About these data: all values are estimated by a machine-learned model of the named method and are neither calculated nor measured. Some random noise has been added.

Next is Sb on Si(001) with Be occupying one Si site at the interface (remark: an idealized interface), where ML-r2SCAN meta-GGA puts the segregation energy per dopant atom at about -0.7 eV.
Evaluating the minimum segregation energy (interface minus semiconductor interior, at the most favourable site) for an interface between TaB₂ and SiGe(110) containing the Be_Si substitutional defect (remark: an idealized interface) with ML-r2SCAN meta-GGA gives -1.7 eV.
Entry for the S_i defect at the interface between Cd and Si(111) (remark: an idealized interface): ML-r2SCAN meta-GGA solute segregation energy (energy with the dopant at its preferred interface site less that with it in the semiconductor) = -3.0 eV.
As for one Ti atom in an interstitial position at the NbGe₂ (CrSi2 type)/Si(001) interface (remark: an idealized interface), the segregation energy (best interface site versus semiconductor bulk, negative values favour pile-up) with ML-r2SCAN meta-GGA comes out at -1.84 eV.
With the ML-r2SCAN meta-GGA functional, the dopant segregation energy (positive if the dopant prefers the semiconductor interior to every interface site) for an interface between NiGa and SiGe(001) containing Ti at an interstitial site (remark: an idealized interface) works out to about -1.9 eV.
We consider Ni₂Si on Ge(001) with H at an interstitial site at the interface (remark: an idealized interface), for which the ML-r2SCAN meta-GGA interfacial dopant segregation energy is -1.3 eV.
Within ML-r2SCAN meta-GGA, the bulk-to-interface transfer energy (dopant energy at the best interface site minus that in the semiconductor) for the H_i defect at the boundary between Si(001) and a film of Ga₀.₇La₀.₃O₁.₅ (remark: an idealized interface; a learned potential made the glass) comes to -0.9 eV.
What does ML-r2SCAN meta-GGA give for the interfacial segregation energy of the N_i defect at the SiGe(001) face beneath a layer of VGe₂ (CrSi2 type) (remark: an idealized interface)? -2.2 eV.
